Surrogate-model predictions

formula; method; work of separation W_sep [J/m²]
I4/mcm W5Si3(100) on Pm-3m Po(100); ML-r2SCAN+rVV10; 1.61
LaPt2(110) (Fd-3m) covered by molybdenum(100) (Im-3m); ML-r2SCAN+rVV10; 3.61